These calculated values have been blurred a little, so none is exact.

With approximate r²SCAN, the migration barrier (along [0 0 1]) for Cr_i diffusion in corundum Al2O3 (R-3c, charge state +3, unpaired electrons: 3) (remark: 1 of the search's elastic bands or relaxations gave no result, which could hide a lower path) is about 3.26 eV.
For In for Si in plane 5 (site 3, with 4 Si as neighbours) at a contact of amorphous Ti0.50Si0.50 on Si, sample 8, the segregation energy from the bulk expected from approximate r²SCAN (VASP, unrelaxed, k points: 4, spin orbit: False) is about -0.37 eV.
Within the approximate r²SCAN approximation, the top of the highest hop in which the guest moves for vacancy-mediated F diffusion on the O sublattice in bixbyite In2O3 (Ia-3, charge state +1) (remark: r2SCAN's barrier changed by -0.48 eV from the smaller supercell to the larger, so it may not be converged in the cell's size; The final single points moved r2SCAN's barrier by +0.17 eV, so it depends on the k-points, or on which electronic state a run finds; At the lowest form or the saddle a carrier is only weakly bound, and spreads over much of the supercell) takes the value about 1.3 eV.
The approximate r²SCAN (VASP, unrelaxed, k points: 4, spin orbit: False) prediction for the shift of the electron barrier of an atom of antimony inserted among 3 Ti and 5 Ge neighbours in a void of the amorphous Ti0.50Ge0.50 contact film on Ge (sample no. 1, site no. 1) is -0.10 eV.
Within the approximate r²SCAN+rVV10 approximation, the unrelaxed work of separation for monolayer TiS3 supported on Ag (111) takes the value about 0.66 J/m².
Our approximate HSE06 estimate of the migration barrier (along [0 0 1]) for Nb migration by the vacancy mechanism in HfO2 (Pca21, polar orthorhombic, on Hf's site, paired with a vacancy of Hf, charge -3) (remark: The r2SCAN search in the smaller supercell gave a path whose top lies 0.3 eV above this path's highest saddle in that same cell) is about 2.99 eV.
Turning to an atom of carbon inserted among 3 Ti and 3 Si neighbours in a void of the amorphous Ti0.50Si0.50 contact film on Si (sample no. 17, site no. 3), the approximate HSE06 + SOC segregation energy from the bulk amounts to -1.0 eV.
Within the approximate r²SCAN approximation, the activation energy of diffusion for Re migration by the vacancy mechanism in Pt (Fm-3m, fcc, on Pt's site, paired with a vacancy of Pt) takes the value 3.22 eV.
